Approximate values: calculated results with some random noise added.

Estimated binding energy (positive if they attract) (between neutral defects) for an Al-for-Hf substitution neighboring an Al-for-Zr substitution in HZO (HfZrO4) (Pc, an ordered alloy) (remark: the host may rearrange around Al_Hf–Al_Zr(0)) (approximate hybrid DFT (HSE06)): about 0.7 eV.
The approximate DFT (r2SCAN) functional places the shift of the band offsets (Ge less Si) for O as an interstitial at the interface of Ge on Si(001) (0.84×10¹⁴ per cm²) (remark: a nearly equal site gives another shift) at 0.0 eV.
The approximate DFT (r2SCAN) functional places the lowest energy found relative to the nearest pair (charge +1, 4.61 Å apart) for a N-for-O substitution neighboring an O vacancy in monoclinic hafnium oxide (P2_1/c) at 0.38 eV.
For bilayer YTe3 (remark: this method failed a lab check: work of separation), the work of separation at the approximate r²SCAN+rVV10 level of theory is 0.42 J/m².
[approximate hybrid DFT (HSE06)] The binding energy (positive if they attract) (Fermi level at the valence band's top) for a P-for-Te substitution neighboring a P-for-Te substitution in cubic cadmium telluride (remark: the host may rearrange around P_Te(+1)) is 1.10 eV.
Evaluating the binding energy (positive if they attract) (Fermi level at mid-gap) for an Al-for-Si substitution neighboring an Y-for-Zr substitution in zirconium silicate (ZrSiO4) (I4_1/amd) with approximate hybrid DFT (HSE06) gives about -0.41 eV.
[approximate hybrid DFT (HSE06)] The binding energy (positive if they attract) (between neutral defects) for a Sc-for-Hf substitution neighboring a Ta-for-Hf substitution in ferroelectric orthorhombic hafnium oxide is about 4.6 eV.
Checked the approximate hybrid DFT (HSE06) segregation energy (from the interior of Ge) for thallium occupying Ge or Si lattice sites at the interface of germanium on (110)-oriented silicon (1.59×10¹⁴ per cm²) and got 0.03 eV.
Q: What is the approximate HSE06 + spin-orbit coupling hole barrier from the first layer into the second for the Al0.5625Ga0.4375As0.875P0.125/InGaP (In content 62.5%) heterojunction (substrate: GaAs(001))? A: about 0.15 eV.
Note that the approximate DFT (r2SCAN) segregation energy per defect for the P-doped Cu Σ3(112) GB (substitution at the open site) is about -0.03 eV.
The predicted activation energy of diffusion for diffusion of W-site Ni via W vacancies in tungsten (W) (Im-3m, bcc), using approximate DFT (r2SCAN), is about 4.99 eV.
For the electron barrier for PtZn/3C-SiC(110) (remark: this method failed its lab check), the approximate r²SCAN with HSE06 band edges value is 0.89 eV.
If you need the segregation energy (from the interior of Si) for Zn in place of Ge or Si at the interface of Si0.5Ge0.5 on Si(110) (0.6×10¹⁴ per cm²) (remark: the alloy is an ordered stand-in), approximate DFT (r2SCAN) gives about -0.4 eV.
For a Hf-for-Ge substitution neighboring an Y-for-Ge substitution in alpha-quartz germanium dioxide (P3_121) (remark: the host may rearrange around Hf_Ge–Y_Ge(+1); a lower state of Hf_Ge–Y_Ge(+1) may be missing; Y_Ge can rearrange into a lower defect; the host may rearrange around Y_Ge(+1)), approximate PBE0 gives the binding energy (positive if they attract) (Hf_Ge(0) + Y_Ge(+1) → Hf_Ge–Y_Ge(+1)) as about 0.60 eV.
The binding energy (positive if they attract) (Fermi level at the host's own trapped hole's level) obtained with approximate hybrid DFT (HSE06) for a La-for-Ca substitution neighboring a F vacancy in fluorite calcium fluoride (remark: La_Ca–v_F(+2) is lower with its parts further apart) is -0.63 eV.
Q: What is the approximate hybrid DFT (HSE06) segregation energy (from the interior of Si0.5Ge0.5) for Mg in place of Ge or Si at the interface of Si0.5Ge0.5 on Ge(001) (1.55×10¹⁴ per cm²) (remark: the alloy is an ordered stand-in)? A: about -0.39 eV.
The value we adopt for the approximate PBE0 transition level above valence band (+3/+2) of an Y-for-Al substitution neighboring an Al vacancy in α-alumina (remark: the host may rearrange around Y_Al–v_Al(+3); Y_Al–v_Al(+2) can rearrange into a lower defect; the host may rearrange around Y_Al–v_Al(+2); Y_Al–v_Al can rearrange into a lower defect) is about 1.08 eV.
In the approximate hybrid DFT (HSE06) description of B on N's site next to Mg on B's site in h-BN (P63/mmc), the transition level above valence band (+2/+1) is 2.4 eV.
